Please note that all values here are machine-learned estimates of the indicated method's results, not actual calculations or measurements. Some random noise has been added.

ML-r2SCAN+rVV10 relaxed separation work (lower of the values for leaving the impurity on the film or on the substrate) for the titanium nitride (001)/silica(001) (α-cristobalite type) interface after the addition of S impurities at 1.3e15 cm⁻² (remark: this method failed a lab check: a work of adhesion's change between two substrates): about 1.1 J/m2.
For the potassium(110)/TiAl-terminated antiperovskite-structured Ti3AlC(001) junction incorporating an amount of C equivalent to 0.57 ML (remark: not checked against measurements), we find the ML-r2SCAN work of adhesion (energy per area to part the interface into relaxed surfaces, leaving the impurity where the energy is lower) to be 0.5 J/m2.
For palladium(111) on monoclinic tungsten trioxide-structured tungsten trioxide (010) with F impurities at 3.6e14 cm⁻² trapped beneath the film (remark: this method failed a lab check: a work of adhesion's change between two substrates), we find the ML-r2SCAN+rVV10 interfacial work of separation to be about 0.9 J/m2.
When cobalt aluminide (110)/rock salt-structured titanium carbide (001) with 1.8 P atoms per square nanometre between film and substrate (remark: not checked against measurements) is treated with ML-r2SCAN, the relaxed film-substrate work of separation is 1.9 J/m2.
For the interfacial work of separation of gold(111) on FeB-structured titanium monosilicide (001) with Al at a coverage of 0.86 ML between them (remark: not checked against measurements), ML-r2SCAN yields 1.5 J/m2.
As for tin(100)/tugarinovite-structured molybdenum dioxide (-101) with H at a coverage of 1/2 ML between film and substrate (remark: not checked against measurements), the work of separation with ML-r2SCAN comes out at 0.1 J/m2.
The ML-r2SCAN+rVV10 data give the impurity-modified work of separation for fluorite-structured thorium dioxide (111) coated with cobalt(0001), with 6.3 atoms/nm² of N at the boundary (remark: this method failed a lab check: a work of adhesion's change between two substrates) as about 0.7 J/m2.
Turning to ruthenium(0001) deposited over 12.3 C atoms per square nanometre on titanium disilicide (010) (C54 type) (remark: this method has passed no lab check, and failed one on pairs that react), the ML-r2SCAN+rVV10 relaxed work of separation amounts to 3.8 J/m2.
Note on platinum(111) on zirconia(210) (polar orthorhombic hafnia type) with Cl at 3.4 atoms per nm² where the two meet (remark: not checked against measurements): relaxed separation work with ML-r2SCAN is 0.3 J/m2.
At the ML-r2SCAN+rVV10 level, the relaxed work of separation (cost per unit area of detaching the film, with the impurity on the more favourable face) for the indium(101)-on-sinoite-structured disilicon dinitride oxide (010) interface carrying 10.5 Ti atoms per square nanometre (remark: this method failed its lab check) is 2.4 J/m2.
For the relaxed work of separation (impurity left on the energetically preferred surface) for an interface holding a sheet density of 1.3e15 N atoms per cm² between chromium(110) and niobium monoxide-structured niobium monoxide (110) (remark: not checked against measurements), the ML-r2SCAN value is 3.5 J/m2.
Based on ML-r2SCAN, the relaxed separation energy per unit area for an overlayer of thallium(0001) on ζ-Fe2N-structured dimolybdenum carbide (110) with 8.4 atoms of Ti per square nanometre at the buried interface (remark: not checked against measurements) is estimated at 1.92 J/m2.
The entry for cobalt(0001) on N-terminated δ-MoN-structured molybdenum mononitride (11-20) with a sheet density of 1.2e15 B atoms per cm² where the two meet (remark: this method has passed no lab check, and failed one on pairs that react) records the ML-r2SCAN+rVV10 work of separation after relaxation as about 2.4 J/m2.
Question: For the barium(110)/bixbyite-structured scandium oxide (110) junction incorporating 4.4e14 atoms/cm² of Mn (remark: this method failed a lab check: a work of adhesion's change between two substrates), what is the relaxed work of separation in ML-r2SCAN+rVV10? Answer: 0.7 J/m2.
The ML-r2SCAN result for the work of separation after relaxation of thallium(0001) on TaN-terminated tantalum nitride (11-21) (ε-TaN type) with 1.2e15 Al atoms per square centimetre trapped beneath the film (remark: not checked against measurements) is about 1.07 J/m2.
For a system consisting of rhombohedral perovskite-structured lanthanum aluminate (10-10) covered first with H at 0.58 monolayer coverage and then with nickel monoaluminide (110) (remark: not checked against measurements), the ML-r2SCAN relaxed work of separation (impurity left on the energetically preferred surface) is 0.6 J/m2.
Density functional theory with ML-r2SCAN+rVV10 puts the relaxed work of separation (impurity left on the energetically preferred surface) for the copper(111)/anti-rutile-structured dititanium nitride (111) interface after the addition of B at 0.55 monolayer coverage (remark: this method has passed no lab check, and failed one on pairs that react) at 3.54 J/m2.
ML-r2SCAN puts the relaxed interfacial work of separation for the iridium(111)/rock salt-structured strontium oxide (110) interface with B at a dose of 4.5e14 cm^-2 (remark: not checked against measurements) at 2.6 J/m2.
